Surrogate-model predictions

D88 Ti5Si3(0001)/body-centered cubic Mo(111) by ML-predicted r2SCAN+rVV10 => work of separation 5.1 J/m²
orthorhombic Cu3Ge(100)/monoclinic BiO2(100) by ML-predicted r2SCAN+rVV10 (remark: this method failed a lab check: work of separation) => work of separation 0.7 J/m²
tetragonal Zr3Te(110)/orthorhombic PrScO3(001) by ML-predicted r2SCAN+rVV10 (remark: this method failed a lab check: work of separation) => work of separation 2.1 J/m²
cubic Rb2Se(110)/hexagonal GaN(11-20) by ML-predicted r2SCAN+rVV10 => work of separation 0.7 J/m²
hexagonal Hf(10-10)/monoclinic BiVO4(11-1) by ML-predicted r2SCAN+rVV10 (remark: this method failed a lab check: work of separation) => work of separation 3.3 J/m²
monoclinic Pd7Se2(10-1)/tetragonal Hf2Si(101) by ML-predicted r2SCAN+rVV10 => work of separation 4.4 J/m²
hexagonal Nb4AlC3(0001)/tetragonal CuAu(110) by ML-predicted r2SCAN+rVV10 => work of separation 4.2 J/m²
hexagonal Tb(10-10)/hexagonal BaAg5(10-10) by ML-predicted r2SCAN+rVV10 => work of separation 2.3 J/m²